Output of a DFT surrogate for materials that may not exist (not first-principles results)

Q: What does ML-r²SCAN give for the KBiIrO₆ (0001) surface (space group P312)?
A: The surface formation energy is 0.28 J m⁻².

Task: estimate the ML-r²SCAN+rVV10 with HSE06 band edges result for a graphite contact to 1L ZrS₃ (remark: this method failed a lab check).
Answer: Schottky barrier to the conduction band 0.16 eV

Task: estimate the ML-r²SCAN+rVV10 result for Rb4Sr2ZrNbO7N (space group Pc).
Answer: incompressibility 70 GPa

Q: What does ML-r²SCAN give for the a-SiO₂/a-HfO₂ heterostructure with a ternary oxide interlayer of 75 cation% Be and 25 cation% Li (remark: a learned potential made the glass; this method failed a lab check; the HfO2 is largely crystalline)?
A: The Vt shift is -0.226 V.

Task: estimate the ML-r²SCAN+rVV10 with HSE06 band edges result for the P6₃/mmc Ti₂AlC(0001)/P4₁2₁2 MgAs₄(100) interface (remark: this method failed a lab check).
Answer: Schottky barrier to the conduction band 0.92 eV

Q: What does ML-r²SCAN and r²SCAN+rVV10 give for barium tetrafluorostannate (space group P4/nmm)?
A: The high-frequency dielectric constant is 3.05.

Task: estimate the ML-r²SCAN result for Ga₄GeO₈ (space group C2/m).
Answer: αV/3 at 300 K 4.8 ×10⁻⁶ K⁻¹

Task: estimate the ML-HSE result for PbBi₂O₄ (space group Ama2) (remark: without LO-TO splitting).
Answer: highest-frequency Γ mode without LO–TO splitting 602 cm-1